Machine-learning estimates, not calculations

formula; theory; interfacial work of separation [J/m2]
cubic BeSe(110) on rhombohedral GeTe(11-20); ML-r²SCAN+rVV10; 0.26